{"formula": "Pd3NdS4", "sg": "Pm-3n", "case": "pair of Nd_S and S_Nd antisite defects, charge: 0", "xc": "ML-r²SCAN+rVV10", "ΔE for site exchange of a nearby atom pair [eV]": 4.8}
{"formula": "Ga3Co13SiPt3", "sg": "Pmm2", "case": "pair of Ga_Si and Si_Ga antisite defects, charge: 0", "xc": "ML-r2SCAN meta-GGA", "ΔE for site exchange of a nearby atom pair [eV]": -0.3}
{"formula": "rubidium metavanadate", "sg": "Pbcm", "case": "Rb–V exchange defect, charge: 0", "xc": "ML-r2SCAN meta-GGA", "ΔE for site exchange of a nearby atom pair [eV]": 5.0}
{"formula": "Ga3ZnON3", "sg": "P3m1", "case": "pair of N_Zn and Zn_N antisite defects, charge: 0", "xc": "ML-r2SCAN meta-GGA", "ΔE for site exchange of a nearby atom pair [eV]": 8.8}
{"formula": "AlMnAg", "sg": "Imma", "case": "pair of Al_Mn and Mn_Al antisite defects, charge: 0", "xc": "ML-r2SCAN meta-GGA", "ΔE for site exchange of a nearby atom pair [eV]": 0.1}
{"formula": "SbO5P", "sg": "P212121", "case": "pair of P_Sb and Sb_P antisite defects, charge: 0", "xc": "ML-r2SCAN meta-GGA", "ΔE for site exchange of a nearby atom pair [eV]": 3.4}
{"formula": "HgTa2", "sg": "I4/mmm", "case": "pair of Hg_Ta and Ta_Hg antisite defects, charge: 0", "xc": "ML-r2SCAN meta-GGA", "ΔE for site exchange of a nearby atom pair [eV]": 1.7}
{"formula": "K2AsP2", "sg": "Fmmm", "case": "pair of P_As and As_P antisite defects, charge: 0", "xc": "ML-r2SCAN meta-GGA", "ΔE for site exchange of a nearby atom pair [eV]": 0.2}
{"formula": "Mg3Ca3Si2", "sg": "Pnma", "case": "pair of Mg_Si and Si_Mg antisite defects, charge: 0", "xc": "ML-r2SCAN meta-GGA", "ΔE for site exchange of a nearby atom pair [eV]": 1.1}
{"formula": "Al12ZrMg16", "sg": "R3m", "case": "pair of Zr_Al and Al_Zr antisite defects, charge: 0", "xc": "ML-r2SCAN meta-GGA", "ΔE for site exchange of a nearby atom pair [eV]": 1.0}
{"formula": "ordered Ge0.5Si0.5As", "sg": "P3m1", "case": "pair of Ge_Si and Si_Ge antisite defects, charge: 0", "xc": "ML-r²SCAN+rVV10", "ΔE for site exchange of a nearby atom pair [eV]": -0.1}
{"formula": "Pt2Ni2La3Si4", "sg": "Immm", "case": "pair of Ni_Pt and Pt_Ni antisite defects, charge: 0", "xc": "ML-r2SCAN meta-GGA", "ΔE for site exchange of a nearby atom pair [eV]": 0.1}
{"formula": "Zn2MgP2", "sg": "P-3m1", "case": "pair of Mg_Zn and Zn_Mg antisite defects, charge: 0", "xc": "ML-r²SCAN+rVV10", "ΔE for site exchange of a nearby atom pair [eV]": 0.8}
{"formula": "Sc5Ge2Se2", "sg": "Cmce", "case": "pair of Ge_Se and Se_Ge antisite defects, charge: 0", "xc": "ML-r2SCAN meta-GGA", "ΔE for site exchange of a nearby atom pair [eV]": 0.6}
{"formula": "Fe9ZrB4", "sg": "P-1", "case": "pair of Fe_B and B_Fe antisite defects, charge: 0", "xc": "ML-r2SCAN meta-GGA", "ΔE for site exchange of a nearby atom pair [eV]": 1.3}
{"formula": "SnGe7Te8", "sg": "R3m", "case": "Ge and Sn on each other's sites, charge: 0", "xc": "ML-r²SCAN+rVV10", "ΔE for site exchange of a nearby atom pair [eV]": -0.1}